Estimates, from a fitted model

Columns: ML-estimated bulk modulus B [GPa]; ML-estimated thermal conductivity λ [W/mK]; ML-estimated volume per atom [Å³]
Lu0.9Fe6Sn5.8Tl0.2: 110 7.8 17.07
HfW2S8: 24.9 2.24 25.5
MnCrFeRh: 147 16.5 13.16
K2Sm(PO4)2: 58 1.56 14.24
ZrFeTe3: 31.1 1.68 26.4
ScPt2: 200 13.3 16.64
Al0.09Ga0.91O2H [Pmn21, #31]: 140 4.60 8.11
Re0.36W0.64O3: 143 9.4 13.69